Predictions of a model fitted to DFT for real and hypothetical materials

Formula	Symmetry	Method	me* [m0]
TcCsF5	P21/c, no. 14	ML-r2SCAN	17.1
Fe2Si9Ge3P8	P1, no. 1	ML-r2SCAN	0.66
Cr2MnFeO6	R3, no. 146	ML-r2SCAN+U	9.1
K3ScBi2	Ibam	ML-r2SCAN+rVV10	0.41
Co3Ni3Bi4N3O9	P21/c	ML-r2SCAN	1.93
Nb2CuBa3O9	C222, no. 21	ML-r2SCAN	3.7
P2N6H10S	P21/c	ML-r2SCAN+rVV10	0.74
Ra3Tc2O7	Pnma	ML-r2SCAN	2.8
Rb2As3	Fmmm	ML-r2SCAN+rVV10	0.72
LiCuAl2Ge4N8	C2/c	ML-r2SCAN	0.29
S10H10F4P3NbO	Cc, no. 9	ML-r2SCAN+rVV10	13.5
WV7Cu8O32	P1, no. 1	ML-r2SCAN+U	6.1
Ga4SrO7	Pmn21, no. 31	ML-r2SCAN	0.37
Li2As3PO11	P2/c, no. 13	ML-r2SCAN+rVV10	0.68
Bi2SO10Te2	C2/c, no. 15	ML-r2SCAN	1.84
BiAlSiO5	P21/c	ML-r2SCAN	1.30